| compound | space group | theory | remark | result |
|---|---|---|---|---|
| RaSr₂Zn₃SiSn₂O₁₂ | Cmcm | ML-r2SCAN | - | E_form -2.36 eV/atom |
| Sr0.5Pb0.5HfO3/Y0.5Bi0.5Al0.25Sc0.75O3 on BaSnO3(001) | - | an ML model of a dielectric-dependent hybrid+SOC | this method failed a lab check | valence band discontinuity ΔEv (positive if higher in Sr₀.₅Pb₀.₅HfO₃) -0.03 eV |